Surrogate-model predictions

## beta-Ga2O3, Mo substitutional on Ga paired with a N substitutional on O (Mo(Ga)–N(O))
surrogate HSE06 results
remark: shallow levels aren't counted
(+1/0) defect level above the top of the valence band: 2.61 eV

## monoclinic HfO2 (P21/c), Ag on Hf's site next to interstitial Mn
surrogate HSE06 results
remark: shallow levels aren't counted
(-1/-2) defect level above the top of the valence band: 3.6 eV

## α-Al2O3 (R-3c), Hf on Al's site next to Mo on Al's site
ML-predicted HSE06 results
remark: shallow levels aren't counted
(+2/+1) defect level above the top of the valence band: 3.78 eV

## 4H-SiC, As substitutional on C paired with a P substitutional on Si (As(C)–P(Si))
ML-HSE06 results
remark: shallow levels aren't counted
(+2/0) defect level above the top of the valence band: 2.55 eV